This document contains no calculations or measurements, only machine-learned estimates of what each named method would give. Some random noise has been added.

The pair binding energy (neutral charge states, negative if unbound) obtained with ML-estimated HSE06 for a defect pair in SiGe, ordered as zinc blende (the real alloy is random) with one Al atom in place of a host Ge atom next to interstitial W is 1.5 eV.
The ML-estimated HSE06 functional places the binding energy (drop in energy from two distant neutral defects to one neutral pair) for O at an interstitial site as a nearest neighbour of Sb on the As sublattice in zinc-blende AlAs at 0.28 eV.
With exchange and correlation described by ML-estimated HSE06, the neutral-state binding energy for As substituting for Ti as a nearest neighbour of interstitial Fe in anatase TiO2 is 0.7 eV.
Note on the 1NN complex of interstitial Pd with a single vanadium atom replacing Si in SiGe, ordered as zinc blende (the real alloy is random): pair dissociation energy (energy needed to split the neutral pair into isolated neutral defects) with ML-estimated HSE06 is 1.37 eV.
Method: ML-estimated HSE06; property: binding energy (separated minus paired, all defects neutral); structure: interstitial Ti and the Co_i defect on neighbouring sites in cuprite Cu2O; value: 2.6 eV.
